Predictions of a model fitted to DFT (not first-principles results):

monolayer ZrS2 on Ti3C2Cl2 / ML-r2SCAN+rVV10 with HSE06 band edges (remark: this method failed a lab check) / electron barrier 0.25 eV
Ti(0001) contact to 1L-GaS / ML-r2SCAN+rVV10 with HSE06 band edges (remark: this method failed a lab check) / electron barrier 1.71 eV